Compound & Symmetry & System & Functional & Remark & Transition level above valence band (+1/0) [eV] \\
\hline
M-terbium orthotantalate & - & vanadium dopant on a Tb site & ML-HSE06 & further charges may be stable; 4f levels left out & 2.1 \\
Li₂CdSnS₄ & #113 & Cd-on-Sn antisite & ML-HSE06 & further charges may be stable & 0.7 \\
WOI₄ & #79 & O-on-I antisite & ML-r²SCAN+rVV10 with HSE06 band edges & further charges may be stable & 0.3 \\
Zn₂WMoN₄ & #187 & W-on-Zn antisite & ML-r²SCAN with HSE06 band edges & further charges may be stable & 0.6 \\